# Neural-network predictions for real and hypothetical materials (not first-principles results)

compound & space group & method & bulk modulus B [GPa] \\
\hline
Gd2ZrCo & Cmcm & ML-r²SCAN & 60 \\
Sc2RhGa & Fm-3m & ML-r²SCAN & 116 \\
Rh2Ta3Pd & P4/mmm & ML-r²SCAN & 243 \\
SrMgOsO6 & P312 & ML-r²SCAN & 83 \\